Compound & Symmetry & Method & Result \\
\hline
La12Y3In & P4/mmm & ML-DFT-r2SCAN & ħω_p 2.71 eV \\
AgAu6Ga & Amm2 & ML-DFT-r2SCAN & ħω_p 6.83 eV \\
AlCo$_2$Sb & P4/mmm, tetragonal & ML-DFT-r2SCAN & ħω_p 4.73 eV \\
Ru$_3$Y$_2$Zr & P$\bar{3}$1m, trigonal & ML-DFT-r2SCAN & ħω_p 5.59 eV \\
GeRhY & Pnma, orthorhombic & ML-DFT-r2SCAN & ħω_p 3.03 eV \\
AgAu$_7$SiTi & I4/mmm, tetragonal & ML-DFT-r2SCAN & ħω_p 4.11 eV \\
IrLaSi$_3$ & I4mm, tetragonal & ML-DFT-r2SCAN & ħω_p 4.03 eV \\
La$_7$Rb$_3$ & Cmmm, orthorhombic & ML-DFT-r2SCAN & ħω_p 1.78 eV \\
AgCaZn & Pm$\bar{3}$m, cubic & ML-DFT-r2SCAN & ħω_p 5.84 eV \\
Fe$_2$NbNi & F$\bar{4}$3m, cubic & ML-DFT-r2SCAN & ħω_p 3.95 eV \\
PPd$_5$Sb & P4/mmm, tetragonal & ML-DFT-r2SCAN & Drude plasma frequency calculated with r2SCAN 4.66 eV \\
Ba$_2$TaZn$_4$ & I4/mmm, tetragonal & ML-DFT-r2SCAN & ħω_p 3.10 eV \\